Machine-learning estimates, not calculations

{"formula": "Ir(001) bonded to SnO2(101)", "xc": "ML-estimated r²SCAN+rVV10", "remark": "this method failed a lab check: a work of adhesion's change between two substrates", "reversible work per unit area to separate the interface into two free surfaces [J/m^2]": 2.35}
{"formula": "Cmcm YSi(111) on I4/mcm Ta2B(101)", "xc": "ML-estimated r²SCAN+rVV10", "work per unit area to separate the interface into two free surfaces [J/m^2]": 3.36}
{"formula": "Pnma LaScO3(100)/Pnma CaSnO3(001) stack", "xc": "ML-estimated r²SCAN+rVV10", "work per unit area to separate the interface into two free surfaces [J/m^2]": 2.9}
{"formula": "Sb(0001) bonded to NaTaO3(120)", "xc": "ML-estimated r²SCAN+rVV10", "remark": "this method failed a lab check: a work of adhesion's change between two substrates", "reversible work per unit area to separate the interface into two free surfaces [J/m^2]": 0.28}
{"formula": "I4/mcm Hf2Ge(101)/I-42d CdSiAs2(110) stack", "xc": "ML-estimated r²SCAN+rVV10", "remark": "this method failed a lab check: work of separation", "work per unit area to separate the interface into two free surfaces [J/m^2]": 1.79}
{"formula": "Fm-3m HfC(100)/Cmcm VB(010) stack", "xc": "ML-estimated r²SCAN+rVV10", "work per unit area to separate the interface into two free surfaces [J/m^2]": 3.86}
{"formula": "Im-3m Fe(100) on C2/m NbSb2(20-1)", "xc": "ML-estimated r²SCAN+rVV10", "work per unit area to separate the interface into two free surfaces [J/m^2]": 2.84}
{"formula": "Fm-3m LaS(100)/Fm-3m LiF(100) stack", "xc": "ML-estimated r²SCAN+rVV10", "remark": "this method failed a lab check: work of separation", "work per unit area to separate the interface into two free surfaces [J/m^2]": 0.52}
{"formula": "C2/m Pt3Si(10-1)/R-3m Ba3V2O8(01-12) stack", "xc": "ML-estimated r²SCAN+rVV10", "remark": "this method failed a lab check: work of separation", "work per unit area to separate the interface into two free surfaces [J/m^2]": 1.27}
{"formula": "P63/mmc Mg(10-10) on I4/mmm Ba2ZnN2(101)", "xc": "ML-estimated r²SCAN+rVV10", "remark": "this method failed a lab check: work of separation", "work per unit area to separate the interface into two free surfaces [J/m^2]": 0.73}
{"formula": "Pm-3m LaZn(100)/I41/a CaWO4(001) stack", "xc": "ML-estimated r²SCAN+rVV10", "remark": "this method failed a lab check: work of separation", "work per unit area to separate the interface into two free surfaces [J/m^2]": 2.19}
{"formula": "Pnnm Pd2B(101)/Pnma Ni3B(010) stack", "xc": "ML-estimated r²SCAN+rVV10", "work per unit area to separate the interface into two free surfaces [J/m^2]": 4.29}